compound & symmetry & functional & remark & result \\
\hline
Ra8Sc7Ga7Se31 & No. 125 & ML-r²SCAN+rVV10, without spin-orbit coupling, over all directions & - & electron band mass 1.18 m_e \\
Ca6Mg6Si2HgI4O16 & No. 39 & ML-DFT (r2SCAN) & without LO-TO splitting & highest optical phonon frequency at Γ 989 cm-1 \\